a-HfSiO₄–MoNb interface, with 2 interfacial O atoms per nm² by ML-DFT-r2SCAN (remark: a learned potential made the glass; this method failed a lab check) => effective work function 4.23 eV
a-Al₂O₃–crystalline Zr₃IrC₄ interface, with 7 interfacial O atoms per nm² by ML-DFT-r2SCAN (remark: a learned potential made the glass) => ideal work of separation with unrelaxed surfaces 1.77 J/m²